Provenance: each value below was estimated by a machine-learned model emulating the named method, and none was calculated or measured. Some random noise has been added.

The ML-predicted DFT-r2SCAN prediction for the relaxed separation energy per unit area of a layer of platinum(001) on a substrate of PtCoO₂(11-20) (delafossite structure) with 1.0e15 atoms/cm² of carbon sandwiched between them (remark: not checked against measurements) is 1.94 J m⁻².
The ML-predicted r2SCAN+rVV10 film-substrate work of separation (including relaxation, with the impurity remaining on the surface where it is more stable) for an overlayer of nickel(001) on silicon carbide (110) (zinc blende structure) with 3.7 atoms/nm² of boron at the buried interface (remark: this method failed its lab check) is 3.6 J m⁻².
We consider an overlayer of copper(111) on yttrium fluoride (010) (β-YF3 structure) with 5.4 atoms/nm² of fluorine at the buried interface (remark: not checked against measurements), for which the ML-predicted DFT-r2SCAN relaxed film-substrate work of separation is 0.7 J m⁻².
If you need the relaxed adhesion energy (work per area to split the interface, minimized over which surface keeps the impurity) for copper(001) on hafnium oxide (-111) (baddeleyite structure) with 1.1e15 atoms/cm² of chlorine trapped beneath the film (remark: this method failed a lab check: a work of adhesion's change between two substrates), ML-predicted r2SCAN+rVV10 gives about 1.00 J m⁻².
When an interface holding phosphorus at 1.00 monolayer coverage between potassium(110) and Si-terminated lanthanum oxyorthosilicate (010) (X1 oxyorthosilicate structure) (remark: this method failed a lab check: a work of adhesion's change between two substrates) is treated with ML-predicted r2SCAN+rVV10, the work of separation is 0.4 J m⁻².
The ML-predicted DFT-r2SCAN functional places the relaxed separation work (lower of the values for leaving the impurity on the film or on the substrate) for Mo-terminated dimolybdenum boride (001) (CuAl2 structure) coated with indium(101), with fluorine impurities at 3.3e14 cm⁻² at the boundary (remark: not checked against measurements) at 1.6 J m⁻².
The ML-predicted r2SCAN+rVV10 value of the relaxed separation work (lower of the values for leaving the impurity on the film or on the substrate) for the palladium(111)/beryllium aluminate (100) (olivine structure) stack with titanium at 0.91 monolayer coverage between the layers (remark: this method failed a lab check: a work of adhesion's change between two substrates) is 3.03 J m⁻².
In this work, the relaxed separation energy per unit area for platinum(111) on dinickel boride (101) (CuAl2 structure) with 3.1 boron atoms per square nanometre trapped beneath the film (remark: this method has passed no lab check, and failed one on pairs that react) at the ML-predicted r2SCAN+rVV10 level is 4.35 J m⁻².
For the relaxed work of separation (cost per unit area of detaching the film, with the impurity on the more favourable face) for ruthenium(0001) bonded to magnesium gallate (001) (spinel structure) with 1/2 ML of silicon in between (remark: not checked against measurements), the ML-predicted DFT-r2SCAN value is about 1.27 J m⁻².
The separation energy per unit area (after relaxation, impurity kept on the side that minimizes the energy) for the ruthenium(0001)/silicon nitride (10-10) (β-silicon nitride structure) interface after the addition of a sheet density of 3.4e14 oxygen atoms per cm² (remark: not checked against measurements), according to ML-predicted DFT-r2SCAN, is 0.9 J m⁻².
At the ML-predicted DFT-r2SCAN level, the relaxed work of separation (cost per unit area of detaching the film, with the impurity on the more favourable face) for the aluminum(001)-on-titanium dioxide (110) (rutile structure) interface carrying 1.08 ML of chromium (remark: not checked against measurements) is 2.0 J m⁻².
Method: ML-predicted DFT-r2SCAN; property: work of separation; structure: a layer of titanium(0001) on a substrate of lanthanum scandate (010) (orthorhombic perovskite structure) with carbon at 7.1 atoms per nm² sandwiched between them (remark: not checked against measurements); value: 2.8 J m⁻².
